These calculated values have been blurred a little, so none is exact.

With approximate DFT-HSE06, the segregation energy (from the interior of InP) for Ga in place of Al or In at the interface of In0.5Al0.5As on InP(001) (1.43×10¹⁴ per cm²) is about 0.0 eV.
If approximate DFT-r2SCAN is used for the vacancy-vacancy pair (V$_\text{W}$–V$_\text{W}$) in tungstenite (WS$_2$) (No. 194) (remark: v_W–v_W(-2) may not be converged), the resulting binding energy (positive if they attract) (v_W(-1) + v_W(-1) → v_W–v_W(-2)) is about 1.3 eV.
The approximate DFT-r2SCAN number for the partition energy (inside Si0.5Ge0.5 less inside Ge) of the Si$_{0.5}$Ge$_{0.5}$/Ge(001) heterojunction with an interfacial Ge or Si atom replaced by Be (areal density 1.55 × 10¹⁴ cm⁻²) (remark: the alloy is an ordered stand-in) is about 0.52 eV.
The table lists the approximate DFT-HSE06 metastable transition level below conduction band (-1/-2) for the La-La pair (La$_\text{Hf}$–La$_\text{Hf}$) in ZrHfO$_4$ (No. 7, atomically ordered alloy) (remark: La_Hf–La_Hf(-2) can rearrange into a lower defect; La_Hf–La_Hf can rearrange into a lower defect) as 4.54 eV.
The table lists the approximate DFT-HSE06 top of the highest hop in which the guest moves for S migration by the vacancy mechanism in HfO2 (Pca21, polar orthorhombic, on O's site, paired with a vacancy of O, charge +2) as 0.74 eV.
Property: metastable transition level below conduction band (-4/-5); system: Sc on Hf's site next to Ti on Hf's site in HfO2 (Pca21); approximate DFT-HSE06 value: 0.13 eV.
For substitutional Be on Ge or Si sites at the Si$_{0.5}$Ge$_{0.5}$/Si(110) interface (areal density 1.19 × 10¹⁴ cm⁻²) (remark: the alloy is an ordered stand-in), the approximate DFT-HSE06 segregation energy (from the interior of Si0.5Ge0.5) is about 0.05 eV.
For hexagonal MoSe$_2$(0001) contacted by D0a TaNi$_3$(001) (remark: this method failed a lab check: a barrier's change between two metals on one substrate), approximate r2SCAN+rVV10 with HSE06 band edges gives the hole barrier as 0.78 eV.
Using approximate HSE06+SOC, we find that the electron barrier from the first layer into the second for an In$_{0.3125}$Al$_{0.5625}$Ga$_{0.125}$P/In$_{0.1875}$Al$_{0.8125}$P heterostructure, pseudomorphic on GaAs(001) is about -0.3 eV.
